| formula | space group | case | method | remark | result |
|---|---|---|---|---|---|
| BaCr2RuO6 | P312 | (10-10) surface | an ML model of the study of adsorption in HSE06+D4 (starting from r2SCAN's structures) | - | energy change on hydrogen adsorption using the HSE06 hybrid functional with Grimme's D4 dispersion -0.95 eV |
| Zr0.67Al0.33O0.648N0.792 glass | - | - | ML-DFT (r2SCAN) | a learned potential made the glass | static k value 23.4 |
| La5Bi5Te19 | No. 1 | - | ML-r2SCAN+rVV10 | - | predicted band gap 0.19 eV |
| Hf4NbC4 | I4/m | (001) surface | ML-RPBE | - | *CO adsorption energy ΔE from RPBE -2.83 eV |
| amorphous Ge21Sb7Se72 | - | - | ML-r2SCAN with HSE06's shift | a learned potential made the glass; this method failed a lab check | predicted E_g (Tauc) 1.69 eV |
| Y3Ge8 | No. 2 | - | ML-DFT (r2SCAN) | - | plasma energy 2.94 eV |
| SrPd6Al4 | No. 187 | - | ML-DFT (r2SCAN) | - | G 47.9 GPa |
| Ca3Ga2P4 | C2/c | interstitial H | an ML model of the study of a defect (r2SCAN+rVV10, against HSE06's band edges) | further charges may be stable | defect formation energy at mid-gap under the most favorable growth conditions 1.19 eV |